Crystal & Symmetry & System & Method & Ionisation energy [eV] \\
\hline
orthorhombic NaGaTe2 & Pna2_1 & (1 1 0) facet, from the bulk band edges & ML-DFT-HSE06 & 5.56 \\
monoclinic Sr3BiRu2O9 & C2/c & (1 3 0) facet, from the bulk band edges & ML-DFT-HSE06 & 5.36 \\
orthorhombic LiCuInI3 & Cmcm & (0 0 1) facet, from the bulk band edges & ML-DFT-HSE06 & 5.68 \\
Sr3USc2P6 & C2/m & (001) surface, from the bulk band edges & ML-DFT-r2SCAN & 2.56 \\
monoclinic PbIr4S8 & C2 & (0 0 1) facet, from the bulk band edges & ML-DFT-HSE06 & 4.50 \\
monoclinic MgW3O8 & P2/m & (3 0 1) facet, from the bulk band edges & ML-r2SCAN+U & 5.47 \\
tetragonal YAs2O4Br & P4/mmm & (1 0 2) facet, from the bulk band edges & ML-DFT-r2SCAN & 6.01 \\
LaTaO4 & C2/c & (10-1) surface, from the bulk band edges & ML-DFT-r2SCAN & 6.61 \\